# A fitted model's guesses

With ML-r2SCAN with hybrid band edges, we obtain for amorphous HfSiS4 on monolayer WS2 (remark: a learned potential made the glass; this method failed a lab check) a CBO (HfSiS4 relative to WS2) of 1.04 eV.
With ML-r²SCAN, we obtain for crystalline PdCuV2 on amorphous HfO2 with 4.5 O/nm² between them (remark: a learned potential made the glass; this method failed a lab check) an effective work function of 4.40 eV.
Calculations on the (011) facet of ZrAgCsSe3 in Cmcm with ML-r2SCAN+rVV10 yield a surface energy per unit area of 0.46 J m⁻².
With ML-r2SCAN+rVV10 with HSE06 band edges, we obtain for a cubic CoSi(110)/stannite Ag2ZnSnS4(103) stack (remark: this method failed a lab check) a Schottky barrier Φ_n of 0.39 eV.
With ML-r²SCAN, we obtain for Pd14Ga6Cr7 in Fmmm a G of 58 GPa.
With ML-r2SCAN+rVV10, we obtain for Ba2Mg2Hg4TeSe7 in P1 a G of 12.7 GPa.
Calculations on the β-Al0.25In0.25Ga1.5O3/β-(AlxGa1−x)2O3 (x = 0.375) heterojunction, pseudomorphic on β-Al1.5In0.5O3(001) with an ML model of a dielectric-dependent hybrid + SOC (remark: this method failed a lab check) yield an E_c(β-Al0.75Ga1.25O3) - E_c(β-Al0.25In0.25Ga1.5O3) of 0.62 eV.
Calculations on amorphous Y82C18 (at.%, mass density 2.656 g cm⁻³) with ML-r2SCAN+rVV10 (remark: a learned potential made the glass) yield an energy of formation of 0.03 eV/atom.
Calculations on the (011) facet of Ga2NiY in Cmcm with ML-r²SCAN yield a surface energy per unit area of 1.46 J m⁻².
Calculations on amorphous Fe84Hf16 oxynitride with 90% N with ML-r2SCAN+rVV10 (remark: a learned potential made the glass) yield a Young's modulus of 137 GPa.
With ML-r2SCAN with hybrid band edges, we obtain for GaSb covered by a-Si2Ta2O9 (remark: a learned potential made the glass; this method failed a lab check) a CBO (Si2Ta2O9 relative to GaSb) of 1.77 eV.
With ML-r2SCAN+U, we obtain for CrRbP2O7 in Pmm2 a G of 48.1 GPa.
Calculations on Mg8Al3 in P-1 with ML-r²SCAN yield a plasma energy of 5.71 eV.
With ML-r²SCAN, we obtain for Zn3Co on top of a-HfSiO4, interfacial oxygen 4.5 nm⁻² (remark: a learned potential made the glass; this method failed a lab check) an effective work function of 4.83 eV.
With ML-r2SCAN+rVV10 with HSE06 band edges, we obtain for monolayer MoSSe (S side down) on Mo(100) (remark: this method failed a lab check) a Schottky barrier Φ_n of 0.71 eV.
With ML-HSE06, we obtain for B2Te3Cl in Pbca an estimated band gap E_g of 1.93 eV.
With ML-HSE06, we obtain for amorphous TiO2–SiO2 (55 mol% TiO2, 45 mol% SiO2) (remark: a learned potential made the glass) an estimated electronic band gap taking tail states into account of 4.33 eV.
Calculations on SnNF in P63mc with ML-r2SCAN+D4 yield a ΔH_f of -1.07 eV/atom.
With ML-HSE06 + SOC, we obtain for the ZnxCd1−xSe (x = 0.5)/Hg0.5Zn0.5S0.5Se0.5 heterojunction, pseudomorphic on InP(110) (remark: this method failed a lab check) an E_v(Zn0.5Cd0.5Se) - E_v(Hg0.5Zn0.5S0.5Se0.5) of -0.11 eV.
Calculations on Ni8AuTe2 in C2/m with ML-r²SCAN yield a plasma energy of 3.11 eV.
Calculations on the (111) surface of Y2CoPd in P4/mmm with ML-r2SCAN+rVV10 yield a WF of 3.35 eV.
With ML-HSE06, we obtain for TiPo2S6 in Aea2 (remark: without LO-TO splitting) a highest phonon wavenumber at q = 0 (without LO–TO splitting) of 404 cm^-1.
With ML-r²SCAN, we obtain for lithium tetrafluoroaluminate in Cmmm a ΔH_f of -3.65 eV/atom.
With ML-r2SCAN+rVV10, we obtain for amorphous Hf57B21Nb14Al8 oxide (remark: a learned potential made the glass) a ρ of 6.99 g/cm^3.